## H2Lu2O6Sc2Se(10-14) [R3m]
ML-r2SCAN results
ionization energy: 4.08 eV

## Ba3Sr3Zn2O8 [R-3c]
ML-r2SCANh results
static dielectric constant: 17.0